Values estimated by a neural network for materials that may not exist (not simulated directly).

crystal; space group; method; plasma frequency ω_p [eV]
Nb4AlGeC2; P-6m2; ML-r2SCAN; 4.25
Ta2Ge2SbSe9; R3m; ML-r2SCAN; 1.66
Fe2RhGe (iron rhodium germanide); F-43m; ML-r2SCAN; 5.34
Ba2Y2Sb2As; Cmcm; ML-r2SCAN+rVV10; 1.74